Estimated by a model fitted to DFT

- monoclinic HfO$_2$ (P2$_1$/c, no. 14), Mg$_\text{Hf}$–Be$_\text{Hf}$ center: ML-estimated hybrid DFT (HSE06) (remark: shallow levels aren't counted) transition level above valence band (-2/-4) 2.2 eV